Surrogate-model predictions for real and hypothetical materials (not simulated directly):

Formula  Space group  Functional  Bulk modulus B0 [GPa]
Fe7 In2 La7 N8 P7  P4/nmm, no. 129  ML-DFT (r2SCAN)  110
C4 Ti3 W1  R3̄m, no. 166  ML-DFT (r2SCAN)  298
Ag4 Ga2 Ge1 K6 S11  Pna2₁, no. 33  ML-r²SCAN+rVV10  29
Ag4 Al1 Mn1 O5 S1  I4/mmm, no. 139  ML-DFT (r2SCAN)  119